Estimates from a network trained on simulations for materials that may not exist (not first-principles results)

ML-DFT (r2SCAN) run on In₅B₄N₉ (P3̄), at 300 K finished: phonon thermal conductivity κ_ph in grains of size 100 nm = 4.8 W/(m K)
ML-r²SCAN+U run on MnTi₃Y₉Sr₃O₂₃ (I4̄2m), at 300 K finished: phonon thermal conductivity κ_ph in grains of size 100 nm = 1.96 W/(m K)